Surrogate-model predictions

ML-r2SCAN+rVV10 run on Pmna PdP₂O₆(210)/P-3m1 CaZn₂P₂(10-11) interface finished: work of separation = 1.36 J m⁻²
ML-r2SCAN+rVV10 run on Pnma PdSi(011) on C2/c Cu6Sn5(001) finished: work of separation = 2.07 J m⁻²
ML-r2SCAN+rVV10 run on Fm-3m VH₂(111)/P4/nmm HfSiS(001) interface finished: work of separation = 0.7 J m⁻²
ML-r2SCAN+rVV10 run on Im-3m Fe(110)/P6₃mc MgTe(10-10) interface (remark: this method failed a lab check: work of separation) finished: work of separation = 1.24 J m⁻²
ML-r2SCAN+rVV10 run on P-3m1 BaMg₂Bi₂(10-11)/I4/mmm Ba₂PbO₄(112) interface finished: work of separation = 1.31 J m⁻²
ML-r2SCAN+rVV10 run on Cu₃Au(111)/rock salt-type ZrN(001) interface (remark: this method has passed no lab check, and failed one on pairs that react) finished: work of separation = 2.3 J m⁻²
ML-r2SCAN+rVV10 run on R3m NiS(11-20)/P-3m1 TiS₂(0001) interface (remark: this method failed a lab check: work of separation) finished: work of separation = 0.37 J m⁻²
ML-r2SCAN+rVV10 run on I4₁/amd WB(001)/I4/mmm WSi₂(101) interface finished: work of separation = 3.43 J m⁻²